Properties predicted by machine learning for materials that may not exist.

Calculations on tetragonal Ni5Cu3Mn2Mg10N5 (P-42m, tetragonal) with ML-r²SCAN+rVV10 yield an estimated bandgap of 0.00 eV.
Calculations on monoclinic GaPt2SrS4 (P2/m, monoclinic) with ML-DFT-r2SCAN yield an estimated bandgap of 0.00 eV.
Calculations on orthorhombic Sn3Ir2Sr (Cmcm, orthorhombic) with ML-DFT-r2SCAN yield an estimated bandgap of 0.00 eV.
With ML-DFT-r2SCAN, we obtain for cubic Ga2IrFe (Fm-3m, cubic) an estimated bandgap of 0.00 eV.
Calculations on orthorhombic Bi2In2La (Cmcm, orthorhombic) with ML-r²SCANh yield an estimated bandgap of 0.00 eV.
Calculations on HfZrWC3 (P3m1) with ML-DFT-r2SCAN yield an estimated bandgap of 0.00 eV.
Calculations on rhombohedral MoCo3Cs4F14 (R3m, rhombohedral) with ML-r²SCAN+U yield an estimated bandgap of 2.81 eV.
With ML-DFT-r2SCAN, we obtain for cubic AuPd2NiIn12Mg2 (Pm-3m, cubic) an estimated bandgap of 0.00 eV.